At the ML-r²SCAN level, CuMgLaP$_{2}$ in P3m1 shows a static relative permittivity of 21.7.
At the ML-r²SCAN and r²SCAN+rVV10 level, Pb$_{6}$Sr$_{3}$S$_{2}$F$_{14}$ in R3m shows a static relative permittivity of 28.3.
At the ML-r²SCAN level, HfYLiS$_{4}$ in Imma shows a static relative permittivity of 18.4.
At the ML-r²SCAN and r²SCAN+rVV10 level, Sc$_{2}$Tb$_{2}$CaP$_{2}$S$_{10}$ in Pnma shows a static relative permittivity of 14.2.
At the ML-r²SCAN level, MgTe2 in Pa-3 shows a static relative permittivity of 12.6.
At the ML-r²SCANh level, ThCeS$_{4}$ in P$\bar{1}$ shows a static relative permittivity of 23.7.
According to ML-HSE06+D3, TaZn2P3 in Cmc21 has a static relative permittivity of 12.9.
According to ML-r²SCAN and r²SCAN+rVV10, SnGeF$_{4}$ in P2$_{1}$ has a static relative permittivity of 15.5.